Predictions of a model fitted to DFT for possibly hypothetical materials.

ML-r²SCAN+rVV10 predicts that La₆V₂BiAsO₂ (R3, rhombohedral) has a bulk modulus divided by modulus of rigidity of 2.14.

ML-r²SCAN gives BaLaS2Ge (Cmcm) a bulk modulus divided by modulus of rigidity of 2.06.

ML-r²SCAN gives Ta₂WAuC (P4/mmm, tetragonal) a bulk modulus divided by modulus of rigidity of 2.14.

ML-r²SCAN gives La₃Ti₄Zn₃Pt₁₈Rh₂ (P4/mmm, tetragonal) a bulk modulus divided by modulus of rigidity of 2.64.

ML-r²SCAN predicts that Mn23Si7GeN7 (Pm) has a bulk modulus divided by modulus of rigidity of 1.45.

ML-r²SCAN+rVV10 gives Ba28Si2Te21Se10 (P4122) a bulk modulus divided by modulus of rigidity of 1.76.

ML-r²SCAN gives CaAu₂GaSn (P4/nmm, tetragonal) a bulk modulus divided by modulus of rigidity of 4.84.

ML-r²SCAN gives Sn3Bi5Se8 (R-3m) a bulk modulus divided by modulus of rigidity of 2.43.

ML-r²SCAN gives V₄GaSb₂ (I4/mcm, tetragonal) a bulk modulus divided by modulus of rigidity of 1.197.

ML-r²SCAN predicts that IrSiSb (P2₁/c, monoclinic) has a bulk modulus divided by modulus of rigidity of 1.78.

ML-r²SCAN gives Y₂Ir₄GaP₃ (P-4m2, tetragonal) a bulk modulus divided by modulus of rigidity of 3.06.

ML-r²SCAN gives V₃Pd₅Au (Imm2, orthorhombic) a bulk modulus divided by modulus of rigidity of 2.50.

ML-r²SCAN gives Ti₂PdPt (Pmn2₁, orthorhombic) a bulk modulus divided by modulus of rigidity of 2.98.

ML-r²SCAN predicts that Y₂Mg₈Cu₁₃Pd₃ (Cm, monoclinic) has a bulk modulus divided by modulus of rigidity of 2.78.

ML-r²SCAN+rVV10 gives C₁₄H₂₄Sn₂O₁₈ (P-1, triclinic) a bulk modulus divided by modulus of rigidity of 2.19.

ML-r²SCAN predicts that Pd₂GaSn₃ (I4₁/amd, tetragonal) has a bulk modulus divided by modulus of rigidity of 3.33.

ML-r²SCAN predicts that SiRh₂Pd₄Sb₄ (I-42m, tetragonal) has a bulk modulus divided by modulus of rigidity of 3.27.

ML-r²SCAN predicts that Sc2Pt2GaAl3 (Cm) has a bulk modulus divided by modulus of rigidity of 1.94.

ML-r²SCAN+rVV10 predicts that Mg₂BeIn₃Ga₃O₁₂ (I-4, tetragonal) has a bulk modulus divided by modulus of rigidity of 2.39.

ML-r²SCAN gives Y₄NiAl₃ (Pmm2, orthorhombic) a bulk modulus divided by modulus of rigidity of 2.19.

ML-r²SCAN predicts that ZrTa2Ge2 (I4/mmm) has a bulk modulus divided by modulus of rigidity of 2.63.

ML-r²SCAN predicts that Ba₃Y₃ScS₈ (R-3m, rhombohedral) has a bulk modulus divided by modulus of rigidity of 1.66.

ML-r²SCAN gives Y₃PaPdC₃ (R3m, rhombohedral) a bulk modulus divided by modulus of rigidity of 2.01.

ML-r²SCAN gives SrNiIr (C2/m) a bulk modulus divided by modulus of rigidity of 2.29.

ML-r²SCAN gives La₃TiN (Pm-3m, cubic) a bulk modulus divided by modulus of rigidity of 1.76.

ML-r²SCAN predicts that Hf₄Zr₃N₈ (C2/m, monoclinic) has a bulk modulus divided by modulus of rigidity of 1.42.

ML-r²SCAN predicts that Hf₈TaNb₃Al₄C₄ (P4/mmm, tetragonal) has a bulk modulus divided by modulus of rigidity of 1.61.

ML-r²SCAN predicts that Cr₃Pt (P6₃/mmc, hexagonal) has a bulk modulus divided by modulus of rigidity of 1.54.

ML-r²SCAN gives Ca2RhPdN (P4/mmm) a bulk modulus divided by modulus of rigidity of 2.34.

ML-r²SCAN predicts that Ti₆VRh₅ (Cmmm, orthorhombic) has a bulk modulus divided by modulus of rigidity of 3.13.

ML-r²SCAN predicts that Mg₁₀Y₃Te₃ (P-62m, hexagonal) has a bulk modulus divided by modulus of rigidity of 2.26.

ML-r²SCAN gives Ti3VCoNi (R32) a bulk modulus divided by modulus of rigidity of 2.42.